Q: What does ML-hybrid DFT (HSE06) give for MgAs (I4/mmm)?
A: The estimated band-gap energy is 0.00 eV.

Task: estimate the ML-r²SCAN+rVV10 result for MgNi₂Bi (P-4, No. 81).
Answer: compression modulus 93 GPa